Surrogate-model predictions for materials that may not exist (not first-principles results).

Within ML-r²SCAN+rVV10, orthorhombic Sb2O5Ti (space group Aem2) is found to have a mean sound velocity vm of 2.95 km/s.

triclinic C28H22Zn3O20P4 (space group P-1) was studied in ML-r²SCAN+rVV10, where its mean sound velocity vm equals 2.59 km/s.

monoclinic Au5Ga9MgY2Ca4 (space group Pm) was studied in ML-r2SCAN meta-GGA, where its mean sound velocity vm equals 2.53 km/s.

Within ML-r2SCAN meta-GGA, Pd5AlSi (space group P4/mmm) is found to have a mean sound velocity vm of 2.99 km/s.

Within ML-r2SCAN meta-GGA, orthorhombic silver gallium sulfide (AgGa5S8) (space group Pnma) is found to have a mean sound velocity vm of 2.65 km/s.

monoclinic barium gallium germanide (Ba3Ga2Ge4) (space group C2/m) was studied in ML-r2SCAN meta-GGA, where its mean sound velocity vm equals 2.76 km/s.

Within ML-r²SCAN+U, rhombohedral potassium strontium plutonium oxide (K4SrPu3O12) (space group R-3) is found to have a mean sound velocity vm of 2.69 km/s.

Within ML-r2SCAN meta-GGA, orthorhombic europium magnesium germanide (EuMgGe) (space group Pnma) is found to have a mean sound velocity vm of 2.80 km/s.

Within ML-r2SCAN meta-GGA, tetragonal intermetallic U2Ni2In (space group P4/mbm) is found to have a mean sound velocity vm of 1.99 km/s.

orthorhombic intermetallic Ta3Nb4Pd (space group Pmmm) was studied in ML-r2SCAN meta-GGA, where its mean sound velocity vm equals 2.42 km/s.

tetragonal Sc4GeS2 (space group I41/amd) was studied in ML-r2SCAN meta-GGA, where its mean sound velocity vm equals 3.99 km/s.

Within ML-r²SCAN+rVV10, cubic holmium manganese sulfide (Ho2MnS4) (space group Fd-3m) is found to have a mean sound velocity vm of 2.57 km/s.

orthorhombic Zr7La6H4N10 (space group Cmmm) was studied in ML-r2SCAN meta-GGA, where its mean sound velocity vm equals 3.92 km/s.

Within ML-r²SCAN+U, tetragonal bismuth manganese ruthenium oxide (BiMnRuO6) (space group P42nm) is found to have a mean sound velocity vm of 3.28 km/s.

Within ML-r²SCAN+U, triclinic lithium manganese oxide (Li8Mn5O10) (space group P1) is found to have a mean sound velocity vm of 4.34 km/s.

Within ML-r²SCAN+rVV10, tetragonal BiSn4TeSe2 (space group P4/mbm) is found to have a mean sound velocity vm of 1.99 km/s.